These calculated values have been blurred a little, so none is exact

We ran approximate HSE06 on magnesium on the hafnium site paired with a Sr_Hf substitution in polar orthorhombic HfO2 (remark: the host may rearrange around Mg_Hf–Sr_Hf(-2)) and found that its binding energy of the -2 complex is 0.99 eV. We ran approximate HSE06 on a Cl_O substitution paired with germanium substituting for aluminum in alpha-Al2O3 (R-3c) (remark: the host may rearrange around Cl_O(-1); some electrons of Ge_Al(-3) may be the host's own) and found that its pair binding energy for a Fermi level at the conduction band's bottom is 1.66 eV. When the C_Si-Ga_Si complex in 4H-SiC (P63mc) is calculated with approximate HSE06, the binding energy (positive if they attract) (C_Si(0) + Ga_Si(0) → C_Si–Ga_Si(0)) is 0.37 eV.